Estimated by a model fitted to DFT

{"compound": "beta-Si3N4", "space_group": "P63/m, hexagonal", "system": "P incorporated on the N sublattice paired with an interstitial vanadium atom", "method": "estimated HSE06", "complex binding energy (Fermi energy at mid-gap, positive = bound) [eV]": 0.7}
{"compound": "HfZrO4", "space_group": "Pc", "system": "N on the O site paired with a Mn_i interstitial, an ordered alloy", "method": "surrogate HSE06", "binding energy for N_O(-1) + Mn_i(+3) → N_O–Mn_i(+2) [eV]": 1.67}
{"compound": "Ni", "system": "Ni-site As with an adjacent Ni vacancy, fcc", "method": "surrogate r2SCAN", "energy barrier for diffusion (excluding formation) [eV]": 1.25}
{"compound": "wurtzite AlN", "system": "As at a N site paired with the Al vacancy", "method": "surrogate HSE06", "energy gain upon As_N(0) + v_Al(-3) → As_N–v_Al(-3) [eV]": 1.55}
{"compound": "MoS2", "space_group": "P63/mmc", "system": "platinum migration by the interstitial mechanism, bulk 2H, charge +1", "method": "ML-estimated r2SCAN", "migration enthalpy [eV]": 0.86}
{"compound": "4H-SiC", "system": "Se_Si-V_C complex", "method": "ML-HSE06", "remark": "shallow levels aren't counted", "transition level above valence band (+2/+1) [eV]": 1.2}
{"compound": "Pt", "space_group": "Fm-3m", "system": "Cr migration by the vacancy mechanism, fcc, on Pt's site, paired with a vacancy of Pt", "method": "ML-predicted r2SCAN", "diffusion barrier [eV]": 1.25}
{"compound": "Cu2O", "space_group": "Pn-3m", "system": "C on O's site next to Ta on Cu's site", "method": "ML-estimated HSE06", "binding energy when E_F lies at the valence band's top [eV]": 1.06}
{"compound": "fluorite CeO2", "system": "single F interstitial and Fe substituting for Ce side by side", "method": "ML-estimated HSE06", "remark": "shallow levels aren't counted", "location of ε(+1/0) above the valence band edge [eV]": 0.89}
{"compound": "ferroelectric orthorhombic HfO2", "system": "nearest-neighbor pair of a Mn atom at an interstitial site and a V_Hf vacancy", "method": "ML-predicted HSE06", "charge-conserving binding energy for v_Hf(0) + Mn_i(+3) → v_Hf–Mn_i(+3) [eV]": 4.55}
{"compound": "alpha-quartz SiO2", "system": "K interstitial and an interstitial Li atom on neighbouring sites", "method": "ML-predicted HSE06", "remark": "shallow levels aren't counted", "position of the +2/0 level above the VBM [eV]": 5.03}
{"compound": "c-In2O3", "system": "O_In substitutional defect and the Zr_In substitutional defect on neighbouring sites", "method": "surrogate HSE06", "binding energy (positive if they attract) (O_In(0) + Zr_In(+1) → O_In–Zr_In(+1)) [eV]": 0.6}
{"compound": "HfSiO4", "space_group": "I41/amd", "system": "B_Si-C_Hf complex", "method": "ML-HSE06", "binding energy (positive if they attract) (B_Si(+1) + C_Hf(+2) → B_Si–C_Hf(+3)) [eV]": 0.72}
{"compound": "monoclinic ZrO2", "system": "complex of Nb replacing a Zr atom and interstitial Be", "method": "estimated HSE06", "binding energy (positive if they attract) (Nb_Zr(0) + Be_i(+2) → Nb_Zr–Be_i(+2)) [eV]": 0.21}
{"compound": "wurtzite GaN", "system": "complex of C substituting for Ga and Mo on the Ga site", "method": "ML-estimated HSE06", "pair binding energy for a Fermi level at mid-gap [eV]": 0.33}
{"compound": "β-Ga2O3", "system": "nearest-neighbor pair of a C_i interstitial and Se on the O site", "method": "estimated HSE06", "binding energy of the neutral pair [eV]": 0.13}
{"compound": "TiO2", "space_group": "P42/mnm", "system": "migration of interstitial Ni, rutile, charge +4", "method": "surrogate r2SCAN", "hopping barrier for long-range diffusion [eV]": 1.86}
{"compound": "zinc-blende InP", "system": "nearest-neighbour configuration of a vacancy left by a missing In atom and the Na-on-In substitution", "method": "ML-estimated HSE06", "remark": "shallow levels aren't counted", "transition level above valence band (+1/0) [eV]": 0.05}
{"compound": "Ge", "space_group": "Fd-3m", "system": "Cl on Ge moving with a neighbouring V_Ge with charge +1, diamond-cubic", "method": "estimated r2SCAN", "hopping barrier for long-range diffusion [eV]": 1.68}
{"compound": "cubic Y2O3", "space_group": "Ia-3", "system": "Te-on-O substitution as a nearest neighbour of substitutional W on the Y site", "method": "surrogate HSE06", "binding energy for all-neutral constituents [eV]": 1.32}
{"compound": "sapphire (Al2O3)", "system": "nearest-neighbour pair of the Sn-on-Al substitution and the Mo-on-Al substitution", "method": "ML-predicted HSE06", "binding energy associated with Mo_Al(0) + Sn_Al(0) → Mo_Al–Sn_Al(0) [eV]": 0.67}
{"compound": "GaP", "space_group": "F-43m", "system": "interstitial manganese diffusion, zinc-blende, charge 0", "method": "ML-r2SCAN", "rate-limiting migration barrier [eV]": 0.53}
{"compound": "TiN", "space_group": "Fm-3m", "system": "Bi migration by the vacancy mechanism, rock-salt, on N's site, paired with a vacancy of N", "method": "ML-predicted r2SCAN", "migration enthalpy [eV]": 3.67}
{"compound": "sinoite (Si2N2O)", "system": "F_N-Te_N complex", "method": "estimated HSE06", "remark": "shallow levels aren't counted", "+1/-1 level, VBM-referenced [eV]": 4.42}
{"compound": "fluorite CaF2", "system": "As_F substitutional defect with the N_F substitutional defect as its nearest neighbour", "method": "ML-predicted HSE06", "binding energy with pair and constituents neutral [eV]": 3.71}
{"compound": "CuAu-type InGaAs2", "system": "Ba_Ga-Mg_Ga pair, an ordered alloy", "method": "estimated HSE06", "binding energy when E_F lies at the conduction band's bottom [eV]": -0.22}
{"compound": "zinc-blende CdTe", "system": "Hf(i), q = +3", "method": "surrogate r2SCAN", "kinetic barrier to long-range diffusion [eV]": 1.27}
{"compound": "GaSb", "space_group": "F-43m", "system": "migration of interstitial Mo, zinc-blende, charge +3", "method": "ML-estimated HSE06", "activation energy for migration [eV]": 1.57}
{"compound": "LaAlO3", "space_group": "R-3c", "system": "migration of interstitial Pt, rhombohedral, charge +2", "method": "estimated r2SCAN", "migration barrier [eV]": 2.41}
{"compound": "InGaZnO4", "space_group": "P2/m", "system": "Zr on the In sublattice adjacent to W occupying one In site, an ordered alloy", "method": "surrogate HSE06", "binding energy (positive if they attract) (W_In(+1) + Zr_In(+1) → W_In–Zr_In(+2)) [eV]": -0.17}
{"compound": "silicon", "system": "Co interstitial paired with a Na atom at an interstitial site", "method": "ML-estimated HSE06", "binding energy of the +2 complex [eV]": -0.28}
{"compound": "cubic GaAs", "system": "Al on Ga's site next to a vacancy of Ga", "method": "estimated HSE06", "binding energy (positive if they attract) (Fermi level at the valence band's top) [eV]": 0.03}